Compound  Symmetry  Case  Theory  Remark  Defect formation energy ΔHD,q (q = -1, EF = EV) [eV]
cubic K2Te  #225  Cu in an interstitial position, in the growth that favours it most  ML-r²SCAN+rVV10 with HSE06 band edges  further charges may be stable  5.23
orthorhombic SrIn2S4  #70  As replacing S, in the growth that favours it most  ML-r²SCAN+rVV10 with HSE06 band edges  further charges may be stable  3.07
hexagonal WSe2  #194  interstitial W, in the growth that favours it most  ML-r²SCAN+rVV10 with HSE06 band edges  further charges may be stable  7.04
rhombohedral HgAlPSe  #160  Ga replacing Al, in the growth that favours it most  ML-r²SCAN with HSE06 band edges  further charges may be stable  2.44
Zn2SiO4  I-42d  Fe on Zn's site, in the growth that favours it most  ML-r²SCAN with HSE06 band edges  further charges may be stable  5.69
Zn3O(SO4)2  P21/m  C on O's site, in the growth that favours it most  ML-r²SCAN with HSE06 band edges  further charges may be stable  8.32
cubic Ba3Zn3Te2S12  #230  Ba vacancy, in the growth that favours it most  ML-r²SCAN with HSE06 band edges  further charges may be stable  2.46
orthorhombic AlF3  #63  S replacing F, in the growth that favours it most  ML-r²SCAN with HSE06 band edges  further charges may be stable  9.13
tetragonal BaMoO4  #88  Ba-on-Mo antisite defect, in the growth that favours it most  ML-r²SCAN with HSE06 band edges  further charges may be stable  7.89
K3Na3VSbSe2O6  Pc  interstitial Se, in the growth that favours it most  ML-r²SCAN with HSE06 band edges  further charges may be stable  4.18
triclinic SrY2Si3O10  #2  Zr replacing Y, in the growth that favours it most  ML-r²SCAN with HSE06 band edges  further charges may be stable  7.93
monoclinic Ba3P2Se8  #14  H in an interstitial position, in the growth that favours it most  ML-r²SCAN+rVV10 with HSE06 band edges  further charges may be stable  2.92
double perovskite Sr2MgWO6  #87  Cu replacing Mg, in the growth that favours it most  ML-r²SCAN with HSE06 band edges  further charges may be stable  3.35
monoclinic NaPrO2  #14  H in an interstitial position, in the growth that favours it most  ML-r²SCAN with HSE06 band edges  further charges may be stable  4.76
orthorhombic MgZn2S3  #44  Ga replacing S, in the growth that favours it most  ML-r²SCAN with HSE06 band edges  further charges may be stable  5.94
tetragonal ordered CdTe0.5Se0.5  #122  F replacing Te, in the growth that favours it most  ML-r²SCAN+rVV10 with HSE06 band edges  further charges may be stable  2.86
monoclinic RaHf(PO4)2  #12  Ra vacancy, in the growth that favours it most  ML-r²SCAN with HSE06 band edges  further charges may be stable  5.01
hexagonal Hf2N2Se  #194  Tb replacing Hf, in the growth that favours it most  ML-r²SCAN with HSE06 band edges  further charges may be stable  1.28
orthorhombic Ca3SiO  #74  vanadium replacing Ca, in the growth that favours it most  ML-r²SCAN with HSE06 band edges  further charges may be stable  2.74
MgBe2S3  Imm2  Ni on Be's site, in the growth that favours it most  ML-r²SCAN with HSE06 band edges  further charges may be stable  3.20
monoclinic ordered HgTe0.5Se0.5  #6  N replacing Se, in the growth that favours it most  ML-r²SCAN+rVV10 with HSE06 band edges  further charges may be stable  3.83
beta-KBiS2  -  H in an interstitial position, in the growth that favours it most  ML-r²SCAN+rVV10 with HSE06 band edges  further charges may be stable  3.67
cubic ZrS2  #227  Sc replacing Zr, in the growth that favours it most  ML-r²SCAN with HSE06 band edges  further charges may be stable  1.37
rhombohedral V6Zn3As4S12  #146  Zn-on-As antisite defect, in the growth that favours it most  ML-r²SCAN with HSE06 band edges  further charges may be stable  1.89